# Surrogate-model predictions for possibly hypothetical materials (not simulated directly)

compound; theory; remark; result
Sc₂O₃-MgO glass (molar ratio 75.4:24.6); ML-r2SCAN; a learned potential made the glass; formation energy -3.38 eV per atom
junction between ZnO and In₀.₃₁₂₅Al₀.₄₃₇₅Ga₀.₂₅N, (0001) orientation, at the in-plane lattice constant of GaN; ML-HSE06 + SOC; this method failed a lab check; conduction-band offset (In₀.₃₁₂₅Al₀.₄₃₇₅Ga₀.₂₅N minus ZnO) -0.03 eV